Surrogate-model predictions

formula  symmetry  system  functional  remark  result
4H-SiC  P63mc  Be on Si's site next to Se on Si's site  ML-HSE06  -  binding energy (positive if they attract) (Be_Si(-2) + Se_Si(+2) → Be_Si–Se_Si(0)) 2.04 eV
silicon  -  Pd$_{\mathrm{Si}}$-N$_{\mathrm{i}}$ pair  ML-estimated HSE06  -  binding energy (positive if they attract) (Pd_Si(0) + N_i(+1) → Pd_Si–N_i(+1)) 1.28 eV
β-silicon nitride  -  Al$_{\mathrm{Si}}$-Sn$_{\mathrm{Si}}$ pair  surrogate HSE06  -  binding energy (positive if they attract) (Al_Si(0) + Sn_Si(0) → Al_Si–Sn_Si(0)) 0 eV
alpha-quartz silicon dioxide  -  C$_{\mathrm{Si}}$-Te$_{\mathrm{O}}$ pair  estimated HSE06  shallow levels aren't counted  transition level above valence band (+1/0) 2.16 eV
CuAu-type InGaAs$_{2}$  -  Nb$_{\mathrm{Ga}}$-V$_{\mathrm{As}}$ pair, an ordered alloy  surrogate HSE06  -  binding energy (positive if they attract) (Nb_Ga(0) + v_As(+1) → Nb_Ga–v_As(+1)) 0.46 eV
monoclinic hafnia  P2$_{1}$/c, #14  In$_{\mathrm{Hf}}$-O$_{\mathrm{i}}$ pair  estimated HSE06  shallow levels aren't counted  transition level above valence band (-1/-3) 2.7 eV
wurtzite AlN  P63mc  Cl on N's site next to Li on Al's site  ML-HSE06  -  binding energy (positive if they attract) (Fermi level at mid-gap) 3.23 eV
c-indium(III) oxide  -  Se$_{\mathrm{O}}$-O$_{\mathrm{i}}$ pair  ML-estimated HSE06  shallow levels aren't counted  transition level above valence band (0/-2) 2.53 eV
BN  F-43m  Se migration by the interstitial mechanism, zinc-blende, charge 0  ML-predicted HSE06  -  migration barrier 1.67 eV
ZrSiO4  I41/amd  In on Si's site next to Na on Si's site  surrogate HSE06  shallow levels aren't counted  transition level above valence band (-3/-4) 2.93 eV
A-type lanthana  -  V$_{\mathrm{O}}$-Cr$_{\mathrm{i}}$ pair  estimated HSE06  shallow levels aren't counted  transition level below conduction band (+2/+1) 1.71 eV
β-Ga2O3  C2/m  In on Ga's site next to interstitial Cu  ML-HSE06  shallow levels aren't counted  transition level above valence band (+2/+1) 1.87 eV
theta-aluminum oxide  C2/m, #12  Li$_{\mathrm{Al}}$-Si$_{\mathrm{Al}}$ pair  ML-predicted HSE06  shallow levels aren't counted  transition level above valence band (0/-1) 1.12 eV
gallium(III) nitride  -  Re$_{\mathrm{Ga}}$-Mn$_{\mathrm{i}}$ pair  surrogate HSE06  -  binding energy (positive if they attract) (Re_Ga(+2) + Mn_i(+2) → Re_Ga–Mn_i(+4)) -1.59 eV
rutile SnO2  P42/mnm  As on O's site next to Ga on Sn's site  estimated HSE06  -  binding energy (positive if they attract) (As_O(0) + Ga_Sn(-1) → As_O–Ga_Sn(-1)) 0.64 eV
Si2N2O  Cmc21  Sr on Si's site next to interstitial Be  estimated HSE06  shallow levels aren't counted  transition level above valence band (+2/+1) 0.29 eV
zinc(II) oxide  -  Ba$_{\mathrm{Zn}}$-H$_{\mathrm{i}}$ pair  ML-estimated HSE06  -  binding energy (positive if they attract) (between neutral defects) 0.28 eV
zinc telluride  -  Al$_{\mathrm{Zn}}$-Se$_{\mathrm{Te}}$ pair  ML-estimated HSE06  -  binding energy (positive if they attract) (Al_Zn(+1) + Se_Te(0) → Al_Zn–Se_Te(+1)) 0.17 eV
germanium  -  C$_{\mathrm{i}}$-Cu$_{\mathrm{i}}$ pair  ML-predicted HSE06  -  binding energy (positive if they attract) (between neutral defects) 1.08 eV
cuprite copper(I) oxide  -  Ta diffusing interstitially, 1+ charge state  ML-estimated r²SCAN  -  migration barrier 0.78 eV
2H-molybdenum disulphide  -  V$_{\mathrm{Mo}}$-Cu$_{\mathrm{i}}$ pair  ML-HSE06  shallow levels aren't counted  transition level above valence band (-1/-2) 0.93 eV
diamond (carbon)  -  Cd$_{\mathrm{C}}$-S$_{\mathrm{C}}$ pair  ML-HSE06  -  binding energy (positive if they attract) (between neutral defects) 7.02 eV
monoclinic zirconium dioxide  P2$_{1}$/c, #14  In$_{\mathrm{Zr}}$-Ti$_{\mathrm{Zr}}$ pair  estimated HSE06  -  binding energy (positive if they attract) (In_Zr(0) + Ti_Zr(0) → In_Zr–Ti_Zr(0)) 0.22 eV
ZnSe  F-43m  Sb migration by the interstitial mechanism, zinc-blende, charge +3  ML-estimated r²SCAN  -  migration barrier 1.15 eV